Compound, Space group, System, Functional, Remark, Result
tetragonal Mg₁₄ZrGa₂₈NiGe₈, "I4/mmm, No. 139", -, ML-r2SCAN, -, E_f -0.09 eV atom⁻¹
rhombohedral VHO₃, "R3̄c, No. 167", -, ML-r²SCANh, -, predicted band-gap energy 2.43 eV
orthorhombic MgHg₂Se₃, "Imm2, No. 44", point defect Br_Se, ML-HSE06, further charges may be stable, (+/0) CTL above the VBM 0.96 eV
junction between SrHfO₃ and LaLuO₃ (substrate: LaScO₃(001)), -, -, an ML model of a dielectric-dependent hybrid with spin–orbit coupling, this method failed a lab check, band offset CBM(LaLuO₃) − CBM(SrHfO₃) 1.10 eV
cubic Sr₆HfO₈, "Fm3̄m, No. 225", (111) surface plane, ML-RPBE, -, ΔE_CO* (RPBE) -1.19 eV
monolayer MoSSe (Se side down) on a NbS₂ electrode, -, -, ML-r²SCAN+rVV10, -, unrelaxed work of separation W_sep 0.36 J m-2
Mn3Rh2, R-3m, -, ML-r2SCAN, -, plasma energy ħω_p 2.87 eV
orthorhombic Sr₃V₅O₁₂, "Pmmn, No. 59", -, ML-r2SCAN, without LO-TO splitting, ω_max(Γ) 804 1/cm
PbTiO₃(100) [P4mm] grown on Cu₃VSe₄(100) [P4̄3m], -, -, ML-r²SCAN+rVV10, this method failed a lab check, work of separation W_sep 0.96 J m-2
tetragonal Ba₄BiSbO, "I4mm, No. 107", -, ML-r²SCAN and r²SCAN+rVV10, -, static k value 23.4
triclinic ZnAuF₅, "P1̄, No. 2", -, ML-HSE06, -, predicted band-gap energy 3.85 eV
cubic manganese (Mn), "I4̄3m, No. 217", zirconium dissolved at low concentration, ML-r2SCAN, -, heat of solution with respect to the pure elemental solute -0.18 eV